At the ML-r²SCAN+U+rVV10 and HSE06 level, trigonal I2Sn (P-3m1) shows a phonon contribution to the static permittivity of 19.
At the ML-r²SCAN with HSE06 band edges level, a FePt contact to Ge (110) (remark: this method failed a lab check) shows an E_F − E_v at the interface of 0.1 eV.
At the ML-r²SCAN+U+rVV10 and HSE06 level, ZnMn2F6 (Pnnm) shows a reflectivity below the band gap of 0.038.
According to ML-r2SCAN, tetragonal Ir9VY2 (P4/mmm) has a Poisson's ratio (μ) of 0.29.
According to ML-r2SCAN, monoclinic AgN3SiSn (Cm) (temperature: 300 K) has a median phonon scattering time for heat-carrying modes of 32 ps.
According to ML-r2SCAN, cubic GeSbSc (F-43m) has an energy of the lowest plasmon mode of 16 eV.
According to ML-r2SCAN, monoclinic Bi6O13Sr4 (Pm) has an E_CB2 − E_CB1 of 0.4 eV.
According to ML-r²SCAN+rVV10, orthorhombic LuSb2Y (Pmmn) has a max. plasma freq. of 2.4 eV.
According to ML-r2SCAN, monoclinic BaCa2Cl2O2 (C2/m) has a zero-point energy of 40 meV per atom.
According to ML-r²SCAN+rVV10, Rb5V5S21N10O14 (P-1) has a predicted minimum direct band gap of 1.0 eV.
According to ML-r²SCAN+rVV10, Ce2U2SnS2 (C2/m) has a formation energy with SOC of -1.4 eV atom⁻¹.
According to ML-r²SCAN+U and HSE06, SrCaMn3F10 (P-43m) has a birefringence δ of 0.00.
At the ML-r²SCAN+rVV10 and r²SCAN level, orthorhombic HfP2S7 (Fddd) shows a strongest IR peak position of 543 cm-1.
According to ML-r2SCAN, trigonal O6SrTcZn (P312) (temperature: 300 K) has an upper cut-off frequency enclosing 50% of the integrated spectral thermal conductivity κ(ω) of 51 cm-1.
According to ML-r²SCAN+rVV10 shifted to the HSE06 gap, Ba4RaS5 (R-3m) has a n_o(589 nm) of 2.2.
At the ML-r²SCAN+U level, orthorhombic GeO12V4 (Pbcn) shows a maximum atomic magnetic moment μ_max of 0.7 Bohr magnetons.